# Values estimated by a neural network for known or invented materials

We ran ML-r²SCAN on the interchange of one Ga atom and one Pt atom in K-Pt-Ga compound KPt3Ga2 [P6/mmm] (charge: 0) and found that its close anti-site pair energy is 1.9 eV.
We ran ML-r²SCAN on the interchange of one Al atom and one Ta atom in aluminum orthotantalate [P2/c] (charge: 0) and found that its close anti-site pair energy is 1.5 eV.
We ran ML-r²SCAN on the interchange of one Mg atom and one Ti atom in Ti-Mg compound TiMg [Cmcm] (charge: 0) and found that its close anti-site pair energy is 0.8 eV.
When Ca and Y on each other's sites in Ca6Y23 [Fm-3m] (charge: 0) is calculated with ML-r²SCAN, the close anti-site pair energy is -0.1 eV.
We ran ML-r²SCAN on C and Ta on each other's sites in Ta3C2 [P4/mbm] (charge: 0) and found that its close anti-site pair energy is 12.8 eV.
We ran ML-r²SCAN on the interchange of one Mg atom and one Zn atom in MgZn2O3 (magnesium zinc oxide) [Cc] (charge: 0) and found that its close anti-site pair energy is 0.0 eV.
When the interchange of one Mg atom and one Zn atom in MgZnS2 (magnesium zinc sulfide) [P-4m2] (charge: 0) is calculated with ML-r²SCAN, the close anti-site pair energy is -0.1 eV.
When the interchange of one C atom and one Si atom in carborundum [F-43m] (charge: 0) is calculated with ML-r²SCAN, the close anti-site pair energy is 6.0 eV.
We ran ML-r²SCAN on Ga and Al on each other's sites in Ti6Ga5Al [C2/m] (charge: 0) and found that its close anti-site pair energy is 0.0 eV.
We ran ML-r²SCAN on the interchange of one Ga atom and one Ca atom in Ca2Ga2O7 (calcium gallium oxide) [Imma] (charge: 0) and found that its close anti-site pair energy is 2.4 eV.
When Ge and Ag on each other's sites in Ag3Ge2 [Cmcm] (charge: 0) is calculated with ML-r²SCAN, the close anti-site pair energy is 0.6 eV.
We ran ML-r²SCAN on the interchange of one Ga atom and one Al atom in Al-Ga compound Al5Ga2 [Ibam] (charge: 0) and found that its close anti-site pair energy is 0.1 eV.